Surrogate-model predictions

NiAl(110) [Pm-3m]/Sn(100) [I41/amd] interface; ML-estimated r2SCAN+rVV10; work of interfacial separation: 1.6 J/m2
YPd3(111) [Pm-3m]/Zr3Al3C5(0001) [P63/mmc] interface; ML-estimated r2SCAN+rVV10; work of interfacial separation: 3.2 J/m2
Ru7B3(10-10) [P63mc]/HgIn(01-12) [R-3m] interface; ML-estimated r2SCAN+rVV10; work of interfacial separation: 2.8 J/m2
C2/c Ta6S(100) on P21/m ZrS3(001); ML-estimated r2SCAN+rVV10 (remark: this method failed a lab check: work of separation); work of interfacial separation: 2.6 J/m2
RuAl(110)/B-terminated TiB2(0001) (aluminium diboride structure) interface; ML-estimated r2SCAN+rVV10 (remark: this method has passed no lab check, and failed one on pairs that react); work of separation (WoS): 5 J/m2
LiO(11-20) [P63/mmc]/Sr2ZnN2(001) [I4/mmm] interface; ML-estimated r2SCAN+rVV10; work of interfacial separation: 1.5 J/m2
Sb(0001)/NbC(110) (rock salt structure) interface; ML-estimated r2SCAN+rVV10 (remark: this method has passed no lab check, and failed one on pairs that react); work of separation (WoS): 1.4 J/m2
Pnma IrGe(011) on P-421c Pd4Se(110); ML-estimated r2SCAN+rVV10; work of interfacial separation: 3.1 J/m2